Task: estimate the ML-r²SCAN result for Ba4Pt3Ag in Pmm2.
Answer: ħω_p 3.0 eV